{"compound": "Ho4CoCd", "space_group": "F-43m, cubic", "method": "ML-DFT (r2SCAN)", "plasma frequency [eV]": 1.4}
{"compound": "Al2Mo2W2Au9", "space_group": "P4/mmm, tetragonal", "method": "ML-DFT (r2SCAN)", "plasma frequency [eV]": 4.9}
{"compound": "Li2NiGe", "space_group": "P3m1, trigonal", "method": "ML-DFT (r2SCAN)", "plasma frequency [eV]": 6.0}
{"compound": "ZrNiPdAl", "space_group": "Amm2, orthorhombic", "method": "ML-DFT (r2SCAN)", "plasma frequency [eV]": 3.7}
{"compound": "SnPtGe3", "space_group": "P2/m, monoclinic", "method": "ML-DFT (r2SCAN)", "plasma frequency [eV]": 4.2}
{"compound": "CrNiCu2", "space_group": "I4/mmm, tetragonal", "method": "ML-DFT (r2SCAN)", "plasma frequency [eV]": 3.4}
{"compound": "CaFeCoC2", "space_group": "I-4m2", "method": "ML-DFT (r2SCAN)", "plasma frequency [eV]": 3.6}
{"compound": "Ni2RhZnC", "space_group": "P4/mmm, tetragonal", "method": "ML-DFT (r2SCAN)", "plasma frequency [eV]": 3.5}
{"compound": "SrLaZr3Pa3Zn4Ni12", "space_group": "P4mm", "method": "ML-DFT (r2SCAN)", "plasma frequency [eV]": 3.2}
{"compound": "In2SnCd", "space_group": "P4mm, tetragonal", "method": "ML-r2SCAN+rVV10", "plasma frequency [eV]": 8.5}
{"compound": "ScV6Sn6", "space_group": "Immm", "method": "ML-DFT (r2SCAN)", "plasma frequency [eV]": 1.9}
{"compound": "HoIn4Ru5", "space_group": "P4/mmm, tetragonal", "method": "ML-DFT (r2SCAN)", "plasma frequency [eV]": 5.1}
{"compound": "Sc4AsTe3", "space_group": "P6_3/mmc, hexagonal", "method": "ML-r2SCAN+rVV10", "plasma frequency [eV]": 2.7}
{"compound": "GaNbO2F", "space_group": "P4/mmm, tetragonal", "method": "ML-r2SCAN, from the Fermi surface", "mean plasma frequency [eV]": 4.0}
{"compound": "ZrSc2Zn29Ga3", "space_group": "P-62m, hexagonal", "method": "ML-r2SCAN, from the Fermi surface", "mean plasma frequency [eV]": 4.0}
{"compound": "Ni7RuO16", "space_group": "Pmma", "method": "ML-r2SCAN+U", "plasma frequency [eV]": 1.3}
{"compound": "Sc3Mn4SiGe3", "space_group": "Pbcm", "method": "ML-DFT (r2SCAN)", "plasma frequency [eV]": 1.4}
{"compound": "Zr3Te2S4", "space_group": "P-3m1, trigonal", "method": "ML-r2SCAN+rVV10", "plasma frequency [eV]": 0.9}
{"compound": "Sr2Ir3SnAs4", "space_group": "P-4m2, tetragonal", "method": "ML-DFT (r2SCAN)", "plasma frequency [eV]": 3.8}
{"compound": "SrAgIn6", "space_group": "P4/mmm", "method": "ML-DFT (r2SCAN)", "plasma frequency [eV]": 4.8}
{"compound": "Sr3Ir4Pd4", "space_group": "I-43m", "method": "ML-DFT (r2SCAN)", "plasma frequency [eV]": 2.4}
{"compound": "W3BC", "space_group": "Cmcm, orthorhombic", "method": "ML-DFT (r2SCAN)", "plasma frequency [eV]": 4.9}
{"compound": "B16Ir11Pd11Rh36", "space_group": "Immm, orthorhombic", "method": "ML-DFT (r2SCAN)", "plasma frequency [eV]": 3.1}
{"compound": "Cr3NiSb4", "space_group": "P-3m1, trigonal", "method": "ML-DFT (r2SCAN)", "plasma frequency [eV]": 3.4}